Machine-learning estimates for known or invented materials (not simulated directly):

We ran ML-r2SCAN with HSE06's shift on amorphous Si59Sr38P3 oxide (remark: a learned potential made the glass; this method failed a lab check) and found that its predicted optical band gap (Tauc) is 6.2 eV.
When a film of Cr on Si(001), with Ga segregation is calculated with ML-r2SCAN, the interfacial energy is 1.1 J m-2.
When a Cu6Sn5(100) (C2/c) contact on BaZrO3(110) (Pm-3m), coincidence cell 2 is calculated with ML-r2SCAN+rVV10 with HSE06 band edges (remark: this method failed a lab check), the φBn is 1.0 eV.
We ran ML-r2SCAN on hexagonal Y2MgNi6Be9 (space group P6/mmm) and found that its electrical resistivity at 300 K is 18 micro-ohm cm.